Task: estimate the ML-r²SCAN result for Ag1 Ga3 Ir2 Sc3 [P-62m, hexagonal].
Answer: interband imaginary permittivity ε″ at 1.25 eV 27.0

Q: What does ML-r²SCAN give for Er1 Mg2 O3 S6 Sb3 [R3, rhombohedral] (300 K)?
A: The heat-capacity-weighted anharmonic phonon linewidth as a percentage of frequency is 3.99.

Q: What does ML-r²SCAN give for Ce11Au4In9 [Pm]?
A: The D(E_F) is 0.94 per eV per atom.

Q: What does ML-r²SCAN give for Cl1 Cs2 F8 I1 [C2, monoclinic]?
A: The electron DOS mass m_de is 7.2 m_e.

Task: estimate the ML-r²SCAN result for Fe3 Ni1 Pd4 [C2/m, monoclinic].
Answer: DOS at E_F 0.605 per eV per atom

Q: What does ML-r2SCAN+rVV10 shifted to the HSE06 gap give for Na1 O1 Zn1 [Immm, orthorhombic]?
A: The n_c(589 nm) is 2.05.

Q: What does ML-r²SCAN give for Ba1 O6 Pt1 W1 [Cc, monoclinic] (300 K)?
A: The κ_L is 3.12 W/m·K.

Task: estimate the ML-r²SCAN result for La2 Rh3 Ti1 Zn4 [P-4m2, tetragonal].
Answer: wavelength at the reflectance minimum 565 nm

Q: What does ML-r2SCAN+rVV10 give for As1 Se2 Sr12 [P21/m, monoclinic]?
A: The cohesive energy E_c is 2.82 eV atom⁻¹.

Task: estimate the ML-r²SCAN result for Al3 Fe2 Ga6 In2 Sn3 [P1, triclinic].
Answer: Debye temperature (Θ_D) 290 K

Q: What does ML-r2SCAN+SOC give for Cs2 F6 Ir1 Tl1 [Fm-3m, cubic]?
A: The VB spin splitting is 0.00 meV.

Task: estimate the ML-r2SCAN+rVV10 result for the Os(0001)–Nb2C(01−11) interface.
Answer: film–substrate separation 2.12 Å